Calculated results with some random noise added

* baddeleyite-type HfO2, lanthanum substituting for hafnium paired with the oxygen vacancy: approximate HSE06 binding energy for La_Hf(-1) + v_O(-1) → La_Hf–v_O(-2) -0.22 eV
* 4H-SiC [P63mc], Ga in place of one Si atom beside a B_Si substitution: approximate HSE06 binding energy of the neutral pair 0.29 eV
* Hf0.5Zr0.5O2 in hafnia's polar orthorhombic form, with Hf and Zr in alternate (001) planes, Mg on Hf's site next to a vacancy of O: approximate HSE06 (remark: the host may rearrange around Mg_Hf–v_O(+2); a lower state of Mg_Hf–v_O(+2) may be missing; the host may rearrange around Mg_Hf(0)) energy released by the reaction Mg_Hf(0) + v_O(+2) → Mg_Hf–v_O(+2) 1.21 eV
* wurtzite AlN, complex of gallium at an aluminum site and titanium substituting for aluminum: approximate HSE06 0/-1 thermodynamic level below the CBM 0.12 eV
* monoclinic ZrO2, Si on Zr's site next to a vacancy of O: approximate HSE06 complex binding energy, Si_Zr(-1) + v_O(0) → Si_Zr–v_O(-1) 1.05 eV
* diamond cubic Si, Ge on Si's site next to interstitial C: approximate HSE06 depth of the +1/0 level below the CBM 0.59 eV
* alpha-Al2O3 [R-3c], 1NN complex of the C_O substitutional defect with La occupying one Al site: approximate HSE06 (remark: C_O–La_Al(-2) has rearranged away from the named sites) pair binding energy for a Fermi level at the conduction band's bottom 0.3 eV
* alpha-quartz SiO2, complex of carbon in place of one oxygen atom and a carbon atom occupying an oxygen site: approximate HSE06 (remark: the host may rearrange around C_O–C_O(+2)) ε(+2/0) referenced to the valence band edge 2.05 eV
* bixbyite Y2O3, Zr occupying one Y site in the first coordination shell of Hf substituting for Y: approximate HSE06 binding energy (attraction positive) for Hf_Y(+1) + Zr_Y(+1) → Hf_Y–Zr_Y(+2) -0.34 eV